Estimated by a model fitted to DFT

Compound & Symmetry & Case & Method & Remark & Result \\
\hline
wurtzite AlN & P63mc & As on N's site next to Ge on Al's site & ML-HSE & shallow levels aren't counted & (+/2+) charge transition level above the VBM 0.55 eV \\
α-Al2O3 & R-3c & K on Al's site next to Sc on Al's site & ML-HSE & shallow levels aren't counted & (2+/3+) charge transition level above the VBM 0.01 eV \\
monoclinic hafnia & - & Sc–N defect pair (Sc_Hf–Nᵢ) & estimated HSE & - & E_bind (Sc_Hf⁻ + Nᵢ²⁺ -> (Sc_Hf-Nᵢ)⁺, positive = bound) 0.93 eV \\
aluminum & - & vacancy-assisted diffusion of substitutional Sb on Al sites & ML-r²SCAN & - & migration barrier 0.92 eV \\
Si & Fd-3m & F migration by the vacancy mechanism, diamond-cubic, on Si's site, paired with a vacancy of Si, charge -1 & ML-r²SCAN & - & migration barrier 1.98 eV \\
anatase titanium dioxide & - & Al–Si defect pair (Al_Ti–Si_Ti) & ML-predicted HSE & - & E_bind (neutral defects, positive = bound) 0.31 eV \\
garnet YAG & - & diffusion of interstitial vanadium, doubly positive & estimated r²SCAN & - & migration barrier 1.13 eV \\
baddeleyite (zirconium dioxide) & - & Nb–Ta defect pair (Nb_Zr–Ta_Zr) & estimated HSE & shallow levels aren't counted & (+/2+) charge transition level below the CBM 1.58 eV \\